Machine-learning estimates, not calculations

Migration of the C interstitial in yttrium aluminum oxide Y3Al5O12 (Ia-3d, #230) (garnet, q = +4) was studied in estimated HSE06, where its migration barrier equals 1.47 eV. Migration of the Sc interstitial in molybdenum sulfide MoS2 (P6_3/mmc, #194) (bulk 2H, q = +3) was studied in ML-estimated r2SCAN, where its migration barrier equals 1.32 eV.